{"compound": "La2MgHfO6", "space_group": "P21/c", "system": "interstitial O", "method": "ML-r2SCAN with HSE06 band edges", "remark": "further charges may be stable", "(0/1+) thermodynamic transition level above the valence band edge [eV]": 0.77}
{"compound": "Rb3(CO3)F", "space_group": "R-3c", "system": "O vacancy", "method": "ML-hybrid DFT (HSE06)", "remark": "further charges may be stable", "(0/1+) thermodynamic transition level above the valence band edge [eV]": 2.23}